Estimates from a network trained on simulations

ML-DFT-r2SCAN run on Ba₂CaF₆ in P3̄ finished: distance to the next valence band = 0.001 eV
ML-DFT-r2SCAN run on Ca₂HgTiS₄ in I4̄2m finished: volume = 25.3 Å³ per atom
ML-r2SCAN+rVV10 run on La5Hg2N2 in Ima2 finished: cohesive energy with spin-orbit coupling = 4.57 eV/atom
ML-DFT-r2SCAN run on Ti6Pd7Au16 in Fm-3m finished: vibrational free energy (298 K) = -54 meV/atom